Machine-learning estimates for known or invented materials (not calculations)

ML-r2SCAN shifted to the HSE06 gap + SOC predicts that Ca3Bi(BO3)3 (R-3) has a n(E ⊥ c) at 589 nm of 1.92.
ML-r2SCAN shifted to the HSE06 gap + SOC gives PbRhClO6 (P312) a n(E ⊥ c) at 589 nm of 2.47.
ML-r2SCAN+rVV10 shifted to the HSE06 gap gives Sr2TeS (P63/mmc) a n(E ⊥ c) at 589 nm of 2.35.
ML-r2SCAN shifted to the HSE06 gap gives Cs2Ga2Sb2O7 (P-3m1) a n(E ⊥ c) at 589 nm of 1.85.
ML-r2SCAN shifted to the HSE06 gap gives GaZnLuO4 (R3) a n(E ⊥ c) at 589 nm of 1.90.
ML-r2SCAN+rVV10 shifted to the HSE06 gap gives C2H5CuINS (No. 159) a n(E ⊥ c) at 589 nm of 2.08.
ML-r2SCAN shifted to the HSE06 gap gives Ca3 La4 O9 (No. 146) a n(E ⊥ c) at 589 nm of 1.95.
ML-r2SCAN shifted to the HSE06 gap predicts that Mg2 Nb1 O6 Tc1 (No. 146) has a n(E ⊥ c) at 589 nm of 2.74.
ML-r2SCAN+rVV10 shifted to the HSE06 gap predicts that ordered BaTe0.5Se0.5 (No. 123) has a n(E ⊥ c) at 589 nm of 2.44.
ML-r2SCAN+rVV10 shifted to the HSE06 gap predicts that At2 Ba2 Te1 (No. 166) has a n(E ⊥ c) at 589 nm of 2.26.
ML-r2SCAN shifted to the HSE06 gap predicts that Ba3La(BO3)3 (R-3) has a n(E ⊥ c) at 589 nm of 1.77.
ML-r2SCAN+rVV10 shifted to the HSE06 gap gives ordered AlGaSbAs1.5P0.5 (No. 115) a n(E ⊥ c) at 589 nm of 3.80.
ML-r2SCAN shifted to the HSE06 gap predicts that Er1 F8 Fr3 (No. 139) has a n(E ⊥ c) at 589 nm of 1.62.
ML-r2SCAN shifted to the HSE06 gap gives Li6 Mo1 N4 (No. 137) a n(E ⊥ c) at 589 nm of 2.36.
ML-r2SCAN+rVV10 shifted to the HSE06 gap predicts that CsCuBr3 (P6122) has a n(E ⊥ c) at 589 nm of 2.05.
ML-r2SCAN shifted to the HSE06 gap predicts that H3 O9 P3 Y2 (No. 176) has a n(E ⊥ c) at 589 nm of 1.60.
ML-r2SCAN+rVV10 shifted to the HSE06 gap predicts that La1 Po2 Rb1 (No. 166) has a n(E ⊥ c) at 589 nm of 3.15.
ML-r2SCAN shifted to the HSE06 gap predicts that ScCeO2F2 (P-4m2) has a n(E ⊥ c) at 589 nm of 1.83.
ML-r2SCAN shifted to the HSE06 gap predicts that F3 O3 Te1 Tl3 (No. 160) has a n(E ⊥ c) at 589 nm of 2.03.
ML-r2SCAN+rVV10 shifted to the HSE06 gap gives Cs3 I4 Tl1 (No. 139) a n(E ⊥ c) at 589 nm of 1.93.
ML-r2SCAN shifted to the HSE06 gap gives Sr8Cd4H3N6F3 (R-3m) a n(E ⊥ c) at 589 nm of 2.45.
ML-r2SCAN shifted to the HSE06 gap predicts that Hg1 O6 Pd1 Te1 (No. 163) has a n(E ⊥ c) at 589 nm of 2.63.
ML-r2SCAN shifted to the HSE06 gap + SOC predicts that Cd1 Cl2 F2 K2 (No. 139) has a n(E ⊥ c) at 589 nm of 1.60.
ML-r2SCAN shifted to the HSE06 gap predicts that As4 Ba3 Nb2 O18 (No. 182) has a n(E ⊥ c) at 589 nm of 1.81.